Estimates, from a fitted model

Columns: ML-estimated formation enthalpy per atom [eV/atom]; ML-estimated atomic volume Ω [Å³]
Np2S5: -1.55 20.9
Pa6O11: -3.79 13.90
Na2UZn3O7: -2.29 12.97
NpNi5 (#191): -0.23 13.47
Rb2USi3P6O25: -2.76 14.10
ThCo2: -0.25 16.50
Ac2ClCsO6: -2.40 18.43
NpSb2: -0.66 26.8